Predictions of a model fitted to DFT for possibly hypothetical materials:

nickel monosilicide (P6/mmm), neutral missing nickel atom (v_{Ni}), μ_Ni at the Ni-rich limit by ML-DFT (r2SCAN) => formation energy 1.69 eV
GaP0.5Sb0.5/In0.5Al0.4375Ga0.0625As on In0.5625Al0.4375As(001) by ML-HSE06 + SOC (remark: this method failed a lab check) => electron barrier from the first layer into the second -0.28 eV
amorphous Hf-In-Sn-O (cation ratio Hf:In:Sn = 38:38:24) by ML-DFT (r2SCAN) (remark: a learned potential made the glass) => static dielectric constant 16.8
P3121 GaPO4(0001) on P21/c As2Se3(010) by ML-r²SCAN+rVV10 with HSE06 band edges => valence offset (film less substrate) -2.56 eV